Note: every value here is a machine-learned estimate of the named method's result; none was calculated or measured. Some random noise has been added.

This section concerns an interstitial Cl atom complexed with a Sn substitutional (Cl_i–Sn_Si) in silicon (Si), whose complex binding energy (neutral pair from neutral constituents, positive means attraction) in ML-predicted HSE06 hybrid DFT is -0.62 eV.
Going by ML-predicted HSE06 hybrid DFT, the E$_b$ (neutral defects, energy released on pairing) for the Al–B complex ($\mathrm{Al_{Si}}$–$\mathrm{B_{Si}}$) in zinc blende SiGe (F$\bar{4}$3m, compositionally ordered alloy) should be about 0.3 eV.
For O on Ge's site next to interstitial Hf in diamond-cubic Ge (Fd-3m), the Eb (neutral defects, positive if bound) expected from ML-predicted HSE06 hybrid DFT is 3.0 eV.
In ML-predicted HSE06 hybrid DFT, the binding energy (positive if they attract) (between neutral defects) associated with interstitial N next to interstitial W in zinc-blende SiGe (F-43m, an ordered alloy) is about 1.5 eV.
With the ML-predicted HSE06 hybrid DFT functional, the binding energy (positive if they attract) (between neutral defects) for a substitutional cadmium atom next to a platinum interstitial in germanium (Ge) works out to 1.41 eV.
Modelling the cadmium-lithium pair (Cd(Si)–Li(Si)) in diamond cubic silicon (Fd3̄m, no. 227) with ML-predicted HSE06 hybrid DFT, one finds that the binding energy for neutral pair from neutral constituents (positive if bound) is 1.33 eV.
Method: ML-predicted HSE06 hybrid DFT; property: pair binding energy (neutral pair from neutral constituents, positive if bound); structure: As at a substitutional site complexed with the Cl interstitial (As_Si–Cl_i) in diamond cubic elemental silicon; value: 1.1 eV.
Modelling a nearest-neighbor Ta_i–S_Ge pair in Ge with ML-predicted HSE06 hybrid DFT, one finds that the binding energy for neutral pair from neutral constituents (isolated defects minus complex) is 2.03 eV.
For a vacancy decorated with one Zn and three Sb on adjacent substitutional sites in silicon (remark: all defects neutral), the ML-predicted HSE06 hybrid DFT overall binding energy is 6.8 eV.
Within ML-predicted HSE06 hybrid DFT, the cluster binding energy (isolated neutral vacancy and dopants minus the neutral cluster) for the dopant-decorated vacancy SeAl3V in Si (silicon) comes to 6.2 eV.
Our ML-predicted HSE06 hybrid DFT estimate of the trapping energy (energy released when the neutral cluster binds one more neutral interstitial) for the molybdenum interstitial added to a vacancy whose nearest neighbours include four Sn in diamond-cubic Ge (Fd-3m) is 2.1 eV.
In the case of the (C$_\text{Si}$–La$_\text{Si}$) defect complex in zincblende Si$_{0.5}$Ge$_{0.5}$ (ordered alloy), the pairing energy for neutral pair from neutral constituents (positive = bound) from ML-predicted HSE06 hybrid DFT is about 0.9 eV.
For the overall binding energy of a dopant-vacancy complex of composition InAs3V in diamond cubic silicon (Fd-3m) (remark: all defects neutral), ML-predicted HSE06 hybrid DFT yields about 6.7 eV.
Density functional theory with ML-predicted HSE06 hybrid DFT puts the binding energy (positive if they attract) (between neutral defects) for the Br–Fe complex (Br$_\text{Si}$–Fe$_\text{i}$) in zinc blende Si$_{0.5}$Ge$_{0.5}$ (an ordered alloy) at 1.3 eV.
